Surrogate-model predictions for possibly hypothetical materials

| crystal | functional | Gibbs energy of GB segregation [eV] |
|---|---|---|
| As solute in Ni at 450 K | ML-r2SCAN | -0.66 |
| Os in Mo at 800 K | ML-r2SCAN | -0.87 |